Zr6Si2O15 in Cm, (010) surface
functional: ML-r2SCAN
surface energy: 1.54 J m-2